Values estimated by a neural network for possibly hypothetical materials

- amorphous Si0.12Sb0.25Te0.18Se0.45: ML-r²SCAN with HSE06's shift (remark: a learned potential made the glass; this method failed a lab check) predicted band gap energy by the Tauc method 1.31 eV
- amorphous As0.27Te0.44Se0.29: ML-r²SCAN with HSE06's shift (remark: a learned potential made the glass; this method failed a lab check) predicted band gap energy by the Tauc method 0.86 eV